Properties predicted by machine learning for known or invented materials (not first-principles results):

With ML-r2SCAN and HSE06, we obtain for AgHfF5 (silver hafnium fluoride) (I212121) an optical permittivity ε_opt of 2.3.
With ML-r²SCAN, we obtain for the (201) zirconium(IV) nitride surface (C2/m) an IP of 5.3 eV.